{"compound": "rubidium cadmium bromide (RbCdBr₃)", "space_group": "Pnma, no. 62", "system": "Brᵢ", "method": "ML-HSE06", "remark": "further charges may be stable", "transition level above valence band (0/-1) [eV]": 2.0}
{"compound": "Ba6SnNb4O18", "space_group": "R-3m", "system": "N on O's site", "method": "ML-r2SCAN with HSE06 band edges", "remark": "further charges may be stable", "transition level above valence band (0/-1) [eV]": 1.6}
{"compound": "TlAs", "space_group": "Pbca, no. 61", "system": "C_As", "method": "ML-r2SCAN with HSE06 band edges", "remark": "further charges may be stable", "transition level above valence band (0/-1) [eV]": 0.0}
{"compound": "Y₃KF₁₀", "space_group": "Fm3̄m, no. 225", "system": "Mg_Y", "method": "ML-r2SCAN with HSE06 band edges", "remark": "further charges may be stable", "transition level above valence band (0/-1) [eV]": 3.0}